Estimates from a network trained on simulations for real and hypothetical materials (not simulated directly).

According to ML-r2SCAN+U, a CuIO₂Tl₂(100) slab [F222, no. 22] has a VBM depth below vacuum of 5.01 eV.
At the ML-DFT (r2SCAN) level, the (101) surface of Mo3HSF23 [P42mc] shows a VBM depth below vacuum of 9.83 eV.